Neural-network predictions for possibly hypothetical materials.

| compound | symmetry | system | functional | remark | result |
|---|---|---|---|---|---|
| amorphous In83P17 oxide | - | - | ML-r2SCAN+rVV10 | a learned potential made the glass | energy of formation -1.96 eV/atom |
| amorphous SiO2/HfO2 with an oxide layer of 75% Zr and 25% Tc | - | - | ML-r2SCAN | a learned potential made the glass; this method failed a lab check; the HfO2 is largely crystalline | ΔV_T -0.213 V |
| BaSrMnS3 | Cmcm | (110) surface | ML-r2SCAN+rVV10 | - | surface energy 0.72 J/m2 |
| C5H9O4PS | Pna21 | - | ML-r2SCAN+rVV10 | - | formation energy per atom -0.58 eV/atom |